Ni(111) on SrF2(111) (fluorite structure)
functional: ML-r²SCAN+rVV10 with HSE06 band edges
barrier height Φ_Bn: 3.50 eV

magnesium(0001)/rhombohedral oxyfluoride-structured yttrium oxyfluoride (0001)
functional: ML-r²SCAN+rVV10 with HSE06 band edges
barrier height Φ_Bn: 1.80 eV

lead(111)/fluorite-structured ceria(110)
functional: ML-r²SCAN+rVV10 with HSE06 band edges
barrier height Φ_Bn: 0.94 eV

ruthenium aluminide (110)/pseudobrookite-structured tantalum(V) nitride (110)
functional: ML-r²SCAN+rVV10 with HSE06 band edges
barrier height Φ_Bn: 0.49 eV

Co(0001) on LiGaO2(010) (β-NaFeO2 structure)
functional: ML-r²SCAN+rVV10 with HSE06 band edges
barrier height Φ_Bn: 1.53 eV

Cu3Au(111)/olivine-structured beryllium aluminate (101)
functional: ML-r²SCAN+rVV10 with HSE06 band edges
barrier height Φ_Bn: 4.81 eV

cobalt(0001)/thortveitite-structured yttrium disilicate (110)
functional: ML-r²SCAN+rVV10 with HSE06 band edges
barrier height Φ_Bn: 2.48 eV

Ag(001) on Li-ended LiAlO2(101) (γ-LiAlO2 structure)
functional: ML-r²SCAN+rVV10 with HSE06 band edges
barrier height Φ_Bn: 2.90 eV

magnesium(0001)/K-terminated cubic perovskite-structured potassium magnesium fluoride (001)
functional: ML-r²SCAN+rVV10 with HSE06 band edges
barrier height Φ_Bn: 3.70 eV

Rh(001) on ZnTiO3(10−14) (ilmenite structure)
functional: ML-r²SCAN+rVV10 with HSE06 band edges
barrier height Φ_Bn: 1.76 eV

lanthanum(111)/M′-fergusonite-structured yttrium tantalate (010)
functional: ML-r²SCAN+rVV10 with HSE06 band edges
barrier height Φ_Bn: 0.85 eV

copper(001)/orthorhombic perovskite-structured lanthanum scandate (010)
functional: ML-r²SCAN+rVV10 with HSE06 band edges
barrier height Φ_Bn: 3.08 eV

molybdenum(110)/monazite-structured lanthanum phosphate (001)
functional: ML-r²SCAN+rVV10 with HSE06 band edges
barrier height Φ_Bn: 2.83 eV

platinum(111)/sinoite-structured disilicon dinitride oxide (110)
functional: ML-r²SCAN+rVV10 with HSE06 band edges
barrier height Φ_Bn: 4.70 eV

titanium aluminide (101)/fluorite-structured thorium dioxide (111)
functional: ML-r²SCAN+rVV10 with HSE06 band edges
barrier height Φ_Bn: 1.70 eV

Tl(0001) on SiC(11−20) (4H structure)
functional: ML-r²SCAN+rVV10 with HSE06 band edges
barrier height Φ_Bn: 1.54 eV

scandium trialuminide (111)/orthorhombic perovskite-structured yttrium orthoaluminate (100)
functional: ML-r²SCAN+rVV10 with HSE06 band edges
barrier height Φ_Bn: 2.81 eV

barium(110)/rock salt-structured magnesium oxide (110)
functional: ML-r²SCAN+rVV10 with HSE06 band edges
barrier height Φ_Bn: 2.16 eV

titanium nitride (001)/monoclinic tungsten trioxide-structured tungsten trioxide (010)
functional: ML-r²SCAN+rVV10 with HSE06 band edges
barrier height Φ_Bn: -0.10 eV

Pd(001) on HfO2(110) (polar orthorhombic hafnia structure)
functional: ML-r²SCAN+rVV10 with HSE06 band edges
barrier height Φ_Bn: 3.43 eV

lithium(110)/Zr-terminated orthorhombic perovskite-structured calcium zirconate (010)
functional: ML-r²SCAN+rVV10 with HSE06 band edges
barrier height Φ_Bn: 0.81 eV

cobalt aluminide (110)/β-YF3-structured yttrium fluoride (111)
functional: ML-r²SCAN+rVV10 with HSE06 band edges
barrier height Φ_Bn: 3.85 eV

ruthenium(0001)/fluorite-structured barium fluoride (111)
functional: ML-r²SCAN+rVV10 with HSE06 band edges
barrier height Φ_Bn: 3.39 eV

sodium(110)/lithium niobate-structured lithium niobate (11−20)
functional: ML-r²SCAN+rVV10 with HSE06 band edges
barrier height Φ_Bn: 0.30 eV